Q: What does ML-r2SCAN with HSE06's shift give for non-crystalline Si$_{0.62}$Bi$_{0.33}$Ta$_{0.05}$O$_{1.86}$ (remark: a learned potential made the glass; this method failed a lab check)?
A: The estimated Tauc band gap is 4.5 eV.

Task: estimate the ML-r2SCAN with HSE06's shift result for non-crystalline Te$_{0.66}$Sb$_{0.3}$Ge$_{0.04}$ (remark: a learned potential made the glass; this method failed a lab check).
Answer: estimated Tauc band gap 0.6 eV

Q: What does ML-r2SCAN with HSE06's shift give for amorphous Si84B10La6 oxynitride with 68% N (remark: a learned potential made the glass; this method failed a lab check)?
A: The estimated Tauc band gap is 4.7 eV.

Task: estimate the ML-r2SCAN with HSE06's shift result for non-crystalline Se$_{0.36}$Ge$_{0.29}$Te$_{0.22}$Sb$_{0.13}$ (remark: a learned potential made the glass; this method failed a lab check).
Answer: estimated Tauc band gap 0.9 eV

Task: estimate the ML-r2SCAN with HSE06's shift result for amorphous Zn84Si9As7 oxide (remark: a learned potential made the glass; this method failed a lab check).
Answer: estimated Tauc band gap 2.7 eV

Q: What does ML-r2SCAN with HSE06's shift give for non-crystalline Zn$_{0.47}$Ge$_{0.28}$Ti$_{0.2}$Sn$_{0.05}$O$_{1.53}$ (remark: a learned potential made the glass; this method failed a lab check)?
A: The estimated Tauc band gap is 3.9 eV.

Task: estimate the ML-r2SCAN with HSE06's shift result for non-crystalline Sb$_{0.49}$Ge$_{0.38}$As$_{0.13}$ (remark: a learned potential made the glass; this method failed a lab check).
Answer: estimated Tauc band gap 0.3 eV

Task: estimate the ML-r2SCAN with HSE06's shift result for non-crystalline germanium aluminum boron oxynitride (Ge$_{0.47}$Al$_{0.46}$B$_{0.07}$O$_{0.868}$N$_{0.578}$) (remark: a learned potential made the glass; this method failed a lab check).
Answer: estimated Tauc band gap 3.9 eV

Q: What does ML-r2SCAN with HSE06's shift give for amorphous Ge51Ag49 oxide (remark: a learned potential made the glass; this method failed a lab check)?
A: The estimated Tauc band gap is 2.6 eV.

Q: What does ML-r2SCAN with HSE06's shift give for non-crystalline Se$_{0.56}$In$_{0.27}$Ge$_{0.17}$ (remark: a learned potential made the glass; this method failed a lab check)?
A: The estimated Tauc band gap is 1.1 eV.

Task: estimate the ML-r2SCAN with HSE06's shift result for amorphous Ni41Nb34Si15K10 oxide (remark: a learned potential made the glass; this method failed a lab check).
Answer: estimated Tauc band gap 4.3 eV

Task: estimate the ML-r2SCAN with HSE06's shift result for non-crystalline niobium silicon oxynitride (Nb$_{0.85}$Si$_{0.15}$O$_{1.917}$N$_{0.338}$) (remark: a learned potential made the glass; this method failed a lab check).
Answer: estimated Tauc band gap 3.6 eV

Q: What does ML-r2SCAN with HSE06's shift give for non-crystalline Hf$_{0.44}$Ta$_{0.41}$Y$_{0.15}$O$_{2.13}$ (remark: a learned potential made the glass; this method failed a lab check)?
A: The estimated Tauc band gap is 4.9 eV.

Q: What does ML-r2SCAN with HSE06's shift give for non-crystalline Al$_{0.43}$Ba$_{0.31}$Zr$_{0.26}$O$_{1.48}$ (remark: a learned potential made the glass; this method failed a lab check)?
A: The estimated Tauc band gap is 5.4 eV.

Q: What does ML-r2SCAN with HSE06's shift give for non-crystalline TiZrO$_x$ (Ti:Zr = 79:21) (remark: a learned potential made the glass; this method failed a lab check)?
A: The estimated Tauc band gap is 4.1 eV.

Task: estimate the ML-r2SCAN with HSE06's shift result for non-crystalline Se$_{0.6}$Te$_{0.25}$Ge$_{0.15}$ (remark: a learned potential made the glass; this method failed a lab check).
Answer: estimated Tauc band gap 1.2 eV

Task: estimate the ML-r2SCAN with HSE06's shift result for non-crystalline silicon aluminum calcium oxynitride (Si$_{0.9}$Al$_{0.07}$Ca$_{0.03}$O$_{0.337}$N$_{1.066}$) (remark: a learned potential made the glass; this method failed a lab check).
Answer: estimated Tauc band gap 4.8 eV

Task: estimate the ML-r2SCAN with HSE06's shift result for non-crystalline Si$_{0.62}$Al$_{0.28}$Ca$_{0.1}$O$_{1.76}$ (remark: a learned potential made the glass; this method failed a lab check).
Answer: estimated Tauc band gap 6.8 eV

Task: estimate the ML-r2SCAN with HSE06's shift result for non-crystalline In$_{0.37}$S$_{0.29}$Se$_{0.23}$Te$_{0.11}$ (remark: a learned potential made the glass; this method failed a lab check).
Answer: estimated Tauc band gap 1.2 eV

Task: estimate the ML-r2SCAN with HSE06's shift result for non-crystalline Si$_{0.88}$Li$_{0.12}$O$_{1.82}$ (remark: a learned potential made the glass; this method failed a lab check).
Answer: estimated Tauc band gap 7.5 eV

Q: What does ML-r2SCAN with HSE06's shift give for non-crystalline Te$_{0.53}$Se$_{0.41}$Sb$_{0.06}$ (remark: a learned potential made the glass; this method failed a lab check)?
A: The estimated Tauc band gap is 0.6 eV.

Q: What does ML-r2SCAN with HSE06's shift give for amorphous Sb49As20Ge12Se19 (remark: a learned potential made the glass; this method failed a lab check)?
A: The estimated Tauc band gap is 0.3 eV.

Q: What does ML-r2SCAN with HSE06's shift give for non-crystalline Ge$_{0.67}$Pb$_{0.25}$B$_{0.08}$O$_{1.71}$ (remark: a learned potential made the glass; this method failed a lab check)?
A: The estimated Tauc band gap is 4.2 eV.

Task: estimate the ML-r2SCAN with HSE06's shift result for non-crystalline Te$_{0.68}$La$_{0.18}$Ba$_{0.14}$O$_{1.77}$ (remark: a learned potential made the glass; this method failed a lab check).
Answer: estimated Tauc band gap 3.8 eV

Task: estimate the ML-r2SCAN with HSE06's shift result for non-crystalline Ti$_{0.69}$Ta$_{0.31}$O$_{2.16}$ (remark: a learned potential made the glass; this method failed a lab check).
Answer: estimated Tauc band gap 4.1 eV

Task: estimate the ML-r2SCAN with HSE06's shift result for amorphous Bi44Al43Ta13 oxide (remark: a learned potential made the glass; this method failed a lab check).
Answer: estimated Tauc band gap 3.8 eV

Q: What does ML-r2SCAN with HSE06's shift give for non-crystalline Sb$_{0.43}$S$_{0.39}$Ge$_{0.11}$Se$_{0.07}$ (remark: a learned potential made the glass; this method failed a lab check)?
A: The estimated Tauc band gap is 0.9 eV.

Q: What does ML-r2SCAN with HSE06's shift give for non-crystalline Te$_{0.65}$Se$_{0.24}$Ge$_{0.11}$ (remark: a learned potential made the glass; this method failed a lab check)?
A: The estimated Tauc band gap is 0.7 eV.

Task: estimate the ML-r2SCAN with HSE06's shift result for non-crystalline Ge$_{0.74}$P$_{0.13}$Al$_{0.13}$O$_2$ (remark: a learned potential made the glass; this method failed a lab check).
Answer: estimated Tauc band gap 5.0 eV

Q: What does ML-r2SCAN with HSE06's shift give for non-crystalline Te$_{0.41}$Se$_{0.22}$Sb$_{0.2}$Bi$_{0.17}$ (remark: a learned potential made the glass; this method failed a lab check)?
A: The estimated Tauc band gap is 0.9 eV.

Task: estimate the ML-r2SCAN with HSE06's shift result for non-crystalline Se$_{0.51}$Te$_{0.28}$In$_{0.21}$ (remark: a learned potential made the glass; this method failed a lab check).
Answer: estimated Tauc band gap 0.9 eV

Task: estimate the ML-r2SCAN with HSE06's shift result for amorphous Ga56In24Zr13Si7 oxide (remark: a learned potential made the glass; this method failed a lab check).
Answer: estimated Tauc band gap 3.5 eV